Machine-learning estimates, not calculations

| Crystal | System | Functional | Result |
|---|---|---|---|
| wurtzite GaN | K on Ga's site next to Mg on Ga's site | surrogate HSE06 | pair binding energy for a Fermi level at the conduction band's bottom -0.84 eV |
| 4H-SiC | O substituting for C adjacent to a single Sb atom replacing Si | ML-predicted HSE06 | charge-neutral pair binding energy 1.73 eV |
| monoclinic HfO2 | 1NN complex of one Zr atom in place of a host Hf atom with Si at a site normally held by O | ML-HSE06 | binding energy of the -2 complex 0.19 eV |